# ML estimates (not first-principles results)

[ML-hybrid DFT (HSE06)] MnZrO3 (space group R-3): predicted bandgap energy = 4.59 eV
[ML-r²SCAN+rVV10] monolayer WSe₂ in contact with V (110): unrelaxed work of adhesion = 1.48 J/m^2
[ML-HSE06 with spin–orbit coupling] Al₀.₆₈₇₅Ga₀.₃₁₂₅P₀.₀₆₂₅Sb₀.₉₃₇₅–GaAs₀.₁₈₇₅Sb₀.₈₁₂₅ heterointerface, pseudomorphic on InP(110) (remark: this method failed a lab check): valence band discontinuity ΔE_v (positive if higher in Al₀.₆₈₇₅Ga₀.₃₁₂₅P₀.₀₆₂₅Sb₀.₉₃₇₅) = -0.19 eV
[ML-hybrid DFT (HSE06)] TiGeO₄ (space group I4₁/amd), Tiᵢ (remark: further charges may be stable): (1+/0) charge transition level above the VBM = 4.05 eV
[ML-DFT (r2SCAN)] palladium (Pd), dilute Mg solute: solution energy relative to the elemental solute = -2.21 eV
[ML-DFT (r2SCAN)] BHF2 (space group Pa-3): ΔH_f = -2.04 eV per atom
[ML-r²SCAN, quasi-harmonic to first order] TiCo₄GeC (space group P3m1): average linear CTE at 300 K (r2SCAN) = 10.2 10⁻⁶/K
[ML-r²SCAN+rVV10, averaged at 300 K] Tl₃AsSe₄ (space group Pnma): direction-averaged hole mass = 0.86 m₀